Estimates, from a fitted model

Columns: ML-estimated energy gap [eV]; ML-estimated bulk modulus [GPa]; ML-estimated high-frequency dielectric constant; ML-estimated Debye temperature [K]
Mg3PN = 1.61, 93, 7.8, 650
Te0.88O0.12 = 0.60, 21.5, 21, 150
Co2O0.96S0.04 (Pn-3m, cubic) = 1.52, 168, 8, 360
Mo0.34Ir0.66O2 = 0.79, 266, 10, 420
Ag(Cr3Se4)2 = 0.83, 67, 11, 230
Ba3Ti2Cu2S2O5 = 1.91, 88, 6.1, 350
CaZn0.6Mg1.4Sb2 = 0.91, 43.0, 10, 270
Cs2IrBr6 = 1.41, 12.1, 4.2, 110
ZnSb4Ga4S = 0.91, 60, 12, 270
Mn0.85Cd0.15Ga2S4 = 3.39, 48.1, 5.4, 300
K5AlSe4 (P21/m, monoclinic) = 2.96, 19.7, 3.5, 180
Cu1.39Ni0.61O = 1.70, 121, 7.4, 280
ZnBa2CdTe4 (I-42m, tetragonal) = 1.70, 32.1, 7.4, 170
KY(Te2O5)2 = 3.70, 36.5, 3.9, 260
K2MgBr4 = 6.13, 18.3, 2.7, 180
NaAl3As2Se2 = 2.38, 44.5, 6.2, 270
MoBr2.85F0.15 = 2.14, 15.3, 4.3, 140
Sr6La3Mg9In2P15 = 1.41, 55, 8, 350
KSe4As = 1.84, 15.0, 5.9, 160
Cs2SnBr5.5Cl0.5 = 2.97, 11.1, 3.2, 120
Ce2CoRuO6 = 0.67, 160, 7.1, 370
RbCaP3O9 = 7.61, 41.1, 2.3, 400
Al0.45Cd0.55Sb0.13Te0.87 = 1.75, 35.3, 7.8, 180
Ba2AlGaTe5 = 1.33, 28.7, 6.9, 170